# Predictions of a model fitted to DFT for materials that may not exist (not simulated directly)

Task: estimate the ML-HSE result for Fe2ScSbS5 (space group P-1).
Answer: electronic permittivity 8.9